Estimates for ideal, clean interfaces

With ML-predicted r2SCAN+rVV10, we obtain for Pb₂OClF(001) covered by NaScO₂(0001) an ideal work of separation of 0.53 J m⁻². Calculations on Bi₂GeO₅(100) covered by Ca(100) with ML-predicted r2SCAN+rVV10 (remark: this method failed a lab check: work of separation) yield an ideal work of separation of 2.83 J m⁻². With ML-predicted r2SCAN+rVV10, we obtain for Ga₂Se₃(010) covered by MgAl₂O₄(100) an ideal work of separation of 1.42 J m⁻². With ML-predicted r2SCAN+rVV10, we obtain for R-3m Y2C(10-14) on I4/mcm Mo5Ge3(110) an ideal work of separation of 2.63 J m⁻². With ML-predicted r2SCAN+rVV10, we obtain for I4/mmm XeF2(101) on P-3m1 ZrS2(0001) an ideal work of separation of 0.19 J m⁻². With ML-predicted r2SCAN+rVV10, we obtain for NaHoS₂(0001) covered by Ag₃PS₄(010) an ideal work of separation of 0.4 J m⁻². With ML-predicted r2SCAN+rVV10, we obtain for Pm-3m LaAlO3(110) on R3m GeTe(11-20) an ideal work of separation of 0.47 J m⁻². Calculations on NiTiO₃(0001) covered by Ti₃AlC(111) with ML-predicted r2SCAN+rVV10 (remark: this method failed a lab check: work of separation) yield an ideal work of separation of 2.97 J m⁻².